Estimated by a model fitted to DFT

| crystal | symmetry | case | functional | remark | result |
|---|---|---|---|---|---|
| β-Si3N4 | - | P on the Si sublattice with substitutional N on the Si site as its nearest neighbour | ML-predicted HSE06 | shallow levels aren't counted | +2/+1 level relative to the VBM 0.45 eV |
| 2H-AlN | - | one O atom in place of a host N atom and the Lu_Al substitutional defect side by side | ML-predicted HSE06 | shallow levels aren't counted | transition level above valence band (0/-1) 4.94 eV |
| zinc-blende GaAs | - | Li substituting for Ga directly beside Ta substituting for Ga | ML-estimated HSE06 | shallow levels aren't counted | E(0/-1) − E_VBM 1.12 eV |
| wurtzite ZnO | - | Fe substituting for Zn next to a Se atom occupying an O site | ML-estimated HSE06 | shallow levels aren't counted | +1/0 level, VBM-referenced 1.84 eV |
| diamond cubic silicon | - | substitutional palladium atom neighboring a substitutional vanadium atom | estimated HSE06 | shallow levels aren't counted | acceptor ionization energy (0/1-) 0.79 eV |
| monoclinic ZrO2 | - | complex of sodium on the zirconium site and titanium on the zirconium site | ML-estimated HSE06 | shallow levels aren't counted | transition level for -3/-4 relative to the VBM 4.56 eV |
| cubic BAs | F-43m | O_As-H_i pair | estimated HSE06 | shallow levels aren't counted | transition level above valence band (+1/0) 0.28 eV |
| HfZrO4 | Pc | single Ba atom replacing Hf adjacent to Ti on the Zr sublattice, an ordered alloy | ML-estimated HSE06 | shallow levels aren't counted | 0/-2 level, VBM-referenced 1.65 eV |
| rutile TiO2 | P42/mnm | aluminum substituting for titanium next to interstitial manganese | surrogate HSE06 | shallow levels aren't counted | E(0/-1) − E_VBM 2.87 eV |
| α-quartz SiO2 | - | single Nb atom replacing Si and the B-on-Si substitution side by side | estimated HSE06 | shallow levels aren't counted | transition level above valence band (0/-1) 5.61 eV |
| bixbyite Sc2O3 | - | Sr_Sc substitution next to interstitial Cu | ML-estimated HSE06 | shallow levels aren't counted | ε(0/-2) above the valence band maximum 5.21 eV |
| zircon, ZrSiO4 | - | B on Zr's site next to Li on Si's site | ML-predicted HSE06 | shallow levels aren't counted | -2/-3 level, VBM-referenced 2.83 eV |
| α-quartz GeO2 | - | Hf occupying one Ge site as a nearest neighbour of one Se atom in place of a host O atom | surrogate HSE06 | shallow levels aren't counted | energy of the +3/+2 transition above the valence band top 0.61 eV |
| monoclinic HfO2 | - | O at an interstitial site and the Y_Hf substitutional defect on neighbouring sites | ML-predicted HSE06 | shallow levels aren't counted | position of the -1/-3 level above the VBM 2.69 eV |
| monoclinic Ga2O3 | - | complex of P substituting for Ga and Zr at a Ga site | surrogate HSE06 | shallow levels aren't counted | +3/+1 level relative to the VBM 3.23 eV |
| Si2N2O | Cmc21 | substitutional fluorine on the nitrogen sublattice next to selenium replacing an oxygen atom | ML-estimated HSE06 | shallow levels aren't counted | transition level for 0/-2 relative to the VBM 5.15 eV |
| 2H-MoS2 | - | Na on Mo's site next to Se on S's site | ML-predicted HSE06 | shallow levels aren't counted | -2/-3 charge-state transition energy above the VBM 1.07 eV |
| diamond (carbon) | - | vanadium interstitial adjacent to substitutional N | ML-predicted HSE | shallow levels aren't counted | acceptor ionization energy (0/−) 4.95 eV |
| bixbyite In2O3 | - | Lu on In's site next to interstitial O | ML-estimated HSE06 | shallow levels aren't counted | thermodynamic charge transition level (+1/0) from the valence band 0.97 eV |
| wurtzite GaN | - | As on Ga's site next to interstitial O | ML-estimated HSE06 | shallow levels aren't counted | position of the +2/0 level above the VBM 1.55 eV |
| ZnGaInO₄ | P2/m, #10 | complex formed by interstitial vanadium and antisite gallium on the zinc sublattice, ordered alloy structure | estimated hybrid DFT (HSE06) | shallow levels aren't counted | (3+/2+) charge transition level above the VBM 1.93 eV |
| 4H-SiC | - | V_Si-Li_i pair | ML-HSE06 | shallow levels aren't counted | (+1/0) level measured from the valence band maximum 0.22 eV |
| bulk hexagonal BN | - | As on N's site next to Li on B's site | ML-estimated HSE06 | shallow levels aren't counted | ε(0/-1) above the valence band maximum 3.09 eV |
| MgO | Fm-3m | nearest-neighbor pair of a copper atom at an interstitial site and boron substituting for magnesium | surrogate HSE06 | shallow levels aren't counted | energy of the +4/+3 transition above the valence band top 0.19 eV |